Machine-learning estimates for materials that may not exist (not first-principles results).

- Sc3CoC4/ZnS(001) Schottky junction: ML-r²SCAN with HSE06 band edges (remark: this method failed a lab check) electron barrier height 0.77 eV
- ScSn2/AlN(10-10) Schottky junction: ML-r²SCAN with HSE06 band edges (remark: this method failed a lab check) electron barrier height 2.17 eV